At the ML-r2SCAN with hybrid band edges level, amorphous Al2Mg2O5 on monolayer MoTe2 (remark: a learned potential made the glass; this method failed a lab check) shows an electron barrier of 2.20 eV.

At the ML-r2SCAN with hybrid band edges level, a film of amorphous La0.6Zr0.4O1.7 on Ge (remark: a learned potential made the glass; this method failed a lab check) shows an electron barrier of 2.71 eV.